Estimated by a model fitted to DFT

When vanadium migration by the interstitial mechanism in HfO2 [Pca21] (polar orthorhombic, charge +1) is calculated with ML-r²SCAN, the migration barrier is 2.38 eV. When the Al–H complex (Al_{In}–H_{i}) in bixbyite In2O3 is calculated with ML-HSE, the binding energy (positive if they attract) (between neutral defects) is 0.23 eV.